Estimated by a model fitted to DFT

When interstitial antimony beside molybdenum in place of one gallium atom in zinc-blende GaSb is calculated with ML-HSE06 (remark: shallow levels aren't counted), the thermodynamic +1/0 level above the valence band is 0.2 eV. When the Cu_Ga-Li_Ga complex in wurtzite GaN (space group P63mc) is calculated with ML-HSE06 (remark: shallow levels aren't counted), the (-2/-3) level measured from the valence band maximum is 1.8 eV. When Mg on Si's site next to Mn on Hf's site in zircon-type HfSiO4 is calculated with ML-predicted HSE06 (remark: shallow levels aren't counted), the -2/-3 ionization level above the VBM is 3.49 eV. When the F_O-Hf_Zn complex in wurtzite ZnO (space group P63mc) is calculated with estimated HSE06 (remark: shallow levels aren't counted), the (+3/+1) level measured from the valence band maximum is 2.32 eV. We ran ML-estimated HSE06 on a complex of lithium at a scandium site and a missing oxygen atom in bixbyite Sc2O3 (remark: shallow levels aren't counted) and found that its position of the 0/-1 level above the VBM is 4.32 eV. When Zn on Al's site next to interstitial C in wurtzite AlN is calculated with ML-HSE06 (remark: shallow levels aren't counted), the (0/-1) level measured from the valence band maximum is 3.04 eV. We ran estimated HSE06 on the F_O-S_O pair in rutile GeO2 (remark: shallow levels aren't counted) and found that its location of ε(+5/+3) above the valence band edge is 0.27 eV. When the Be_Mg-Sr_Mg complex in B1 MgO is calculated with surrogate HSE06 (remark: shallow levels aren't counted), the E(0/-1) − E_VBM is 6.39 eV. When Cl on C's site next to interstitial H in 3C-SiC is calculated with ML-estimated HSE06 (remark: shallow levels aren't counted), the transition level above valence band (+4/+2) is 0.15 eV. We ran surrogate HSE06 on Li on Hf's site next to Y on Hf's site in HfO2 (space group Pca21) (remark: shallow levels aren't counted) and found that its E(0/-1) − E_VBM is 1.08 eV. When Ba replacing a Ga atom next to Si at a Ga site in β-Ga2O3 (space group C2/m) is calculated with surrogate HSE06 (remark: shallow levels aren't counted), the transition level above valence band (+2/+1) is 0.68 eV. We ran ML-hybrid DFT (HSE06) on a complex of interstitial vanadium and B replacing Al in rhombohedral LaAlO<sub>3</sub> (space group R-3c) (remark: shallow levels aren't counted) and found that its (0/-) defect level above the top of the valence band is 4.89 eV. When N occupying one O site and S at a site normally held by O side by side in bixbyite In2O3 is calculated with ML-estimated HSE06 (remark: shallow levels aren't counted), the +5/+3 level relative to the VBM is 0.46 eV. When P on Si's site next to interstitial vanadium (V, which isn't a vacancy) in diamond cubic Si (space group Fd-3m) is calculated with surrogate DFT-HSE06 (remark: shallow levels aren't counted), the donor level (+1/0) above Ev is 0.82 eV. When C on the N sublattice paired with the C-on-Si substitution at nearest-neighbour distance in beta-Si3N4 (space group P63/m) is calculated with estimated HSE06 (remark: shallow levels aren't counted), the thermodynamic charge transition level (0/-1) from the valence band is 2.16 eV. When the Cl_As-C_i pair in zinc-blende GaAs is calculated with estimated HSE06 (remark: shallow levels aren't counted), the ε(+2/+1) above the valence band maximum is 0.36 eV. When a complex of an Al_W substitution and an extra, interstitial chlorine atom in 2H-WS2 is calculated with ML-estimated HSE06 (remark: shallow levels aren't counted), the thermodynamic -1/-2 level above the valence band is 0.84 eV. We ran estimated HSE06 on the nearest-neighbour pair of the Ti_Al substitutional defect and Sr on the Al sublattice in α-Al2O3 (remark: shallow levels aren't counted) and found that its transition level above valence band (-1/-2) is 6.72 eV. When a complex of a vacant sulfur site and a Ni_i interstitial in molybdenite (MoS2) (space group P63/mmc) is calculated with ML-predicted HSE06 (remark: shallow levels aren't counted), the E(+1/0) − E_VBM is 0.21 eV. When As occupying one P site paired with a vacant In site at nearest-neighbour distance in zinc-blende InP is calculated with ML-HSE06 (remark: shallow levels aren't counted), the thermodynamic -1/-2 level above the valence band is 0.83 eV. When the Sr_Si-Ti_Si complex in orthorhombic Si2N2O is calculated with surrogate HSE06 (remark: shallow levels aren't counted), the ε(0/-1) − E_V is 2.08 eV. We ran ML-HSE06 on a nearest-neighbor pair of an extra, interstitial F atom and an Al_W substitution in 2H-WSe2 (space group P63/mmc) (remark: shallow levels aren't counted) and found that its -1/-2 level relative to the VBM is 0.65 eV. We ran ML-HSE06 on C at an interstitial site and the Ag-on-C substitution on neighbouring sites in C (space group Fd-3m) (remark: shallow levels aren't counted) and found that its (+1/0) level measured from the valence band maximum is 2.16 eV. We ran estimated HSE06 on the Al_Ti-B_Ti pair in rutile TiO2 (remark: shallow levels aren't counted) and found that its location of ε(+1/0) above the valence band edge is 0.5 eV.